| Compound | Space group | Theory | Remark | Result |
|---|---|---|---|---|
| Li2Zn3CdP6 | #99 | ML-r2SCAN | - | G-modulus 34.4 GPa |
| Hf0.88Sc0.06Mg0.06O1.91 glass | - | ML-r2SCAN | a learned potential made the glass | static relative permittivity εr 19.0 |